Surrogate-model predictions

Q: What does ML-predicted r2SCAN+rVV10 give for the interface between Pd(001) and Ta-ended TaB2(0001) (remark: this method has passed no lab check, and failed one on pairs that react)?
A: The interface separation energy is 5.82 J/m^2.

Q: What does ML-predicted r2SCAN+rVV10 give for In(001) deposited on KTbS2(10-14) (remark: this method failed a lab check: work of separation)?
A: The work of separation per unit area is 0.52 J/m^2.